Approximate values: calculated results with some random noise added.

Evaluating the pairing energy ((C_O–Fe_Ga)^{3+} from C_O^{3+} + Fe_Ga^{0}, energy released on pairing) for C replacing O paired with Fe replacing Ga (CO–FeGa) in monoclinic gallium(III) oxide with approximate HSE06 hybrid DFT gives about 0.3 eV.
The charge-state transition level (+/0) referenced to the VBM obtained with approximate HSE06 hybrid DFT for Hf replacing Ga paired with the O vacancy (HfGa–VO) in beta-gallium(III) oxide (C2/m) (remark: at or just beyond a band edge in HSE06) is 3.7 eV.
The approximate r2SCAN+rVV10 with HSE06 band edges functional places the conduction band step from CuAlSe2 to InGaP2 for P-4m2 InGaP2(100) [zincblende (110)] on I-42d CuAlSe2(110) at about 0.1 eV.
For the conduction band step from LuNiSb to BaSe for the Fm-3m BaSe(100)/F-43m LuNiSb(110) interface, the approximate r2SCAN+rVV10 with HSE06 band edges value is 0.36 eV.
Approximate r2SCAN meta-GGA ΔE_seg (bulk Si → interface) for Be substituting for Ge or Si at the Si/Si0.75Ge0.25(001) interface (0.83×10¹⁴ cm⁻²) (remark: the alloy is an ordered stand-in): about -0.27 eV.
Approximate HSE06 hybrid DFT puts the pairing energy (neutral pair from neutral constituents, energy released on pairing) for Li replacing Zn paired with the H interstitial (Li_Zn–H_i) in IGZO (P2/m, alloy in an ordered configuration) at 3.25 eV.
This section concerns Mo0.25W0.75S2 on WSe2, whose conduction band step from WSe2 to Mo0.25W0.75S2 in approximate r2SCAN+rVV10 with HSE06 band edges is about -0.45 eV.
Next is a carbon divacancy (VC–VC) in 4H-silicon carbide (P6_3mc), where approximate HSE06 hybrid DFT puts the donor ionization energy (+/0) at about 1.90 eV.
